# Learned estimates of DFT results (not simulated directly)

Crystal; Symmetry; Method; low-frequency dielectric constant
GaAlP2O8; P222; ML-r2SCAN and r2SCAN+rVV10; 4.40
spinel Lu₂MgSe₄; -; ML-r2SCAN0; 11.4
ordered Mg₀.₅Zn₀.₅Se₀.₅Te₀.₅; P4̄2₁m; ML-DFT (r2SCAN); 8.5
MgFe₄O₅; C222₁; ML-r2SCAN+U and HSE06; 13.9
chalcopyrite Ga₀.₅Al₀.₅P; -; ML-DFT (r2SCAN); 10.4
Tl2ZnB2O5; C2/c; ML-DFT (r2SCAN); 12.7
BaPr₂(SeO₃)₄; P1̄; ML-r2SCANh; 11.2
Sr₆Y₂BiF₂₁; P2₁2₁2₁; ML-DFT (r2SCAN); 10.5
PbIn₄Te₇; P3̄m1; ML-r2SCAN and r2SCAN+rVV10; 24.5
Na₂TcF₆; P3̄m1; ML-r2SCAN and HSE06; 6.9
ZnPt; P2₁3; ML-DFT (r2SCAN); 23.1
BeW6O12; R3; ML-hybrid DFT (HSE06); 11.3
triclinic CaSi₂O₅; -; ML-DFT (r2SCAN); 9.3
C₁₅H₂₀O₄S; P1̄; ML-r2SCANh; 3.62
Na2P3; R-3; ML-r2SCAN and r2SCAN+rVV10; 9.8
ordered Ba₃SrSi₀.₂₅Sn₀.₇₅As₄; Cm; ML-r2SCAN and r2SCAN+rVV10; 18.0